{"formula": "monoclinic Sr2Cd2Mn3TiO12", "sg": "P2_1, No. 4", "xc": "ML-r2SCAN+U", "electron effective mass [m_e]": 0.8}
{"formula": "rhombohedral potassium magnesium phosphide (K4MgP2)", "sg": "R-3m, No. 166", "xc": "ML-r2SCAN+rVV10", "electron effective mass [m_e]": 0.3}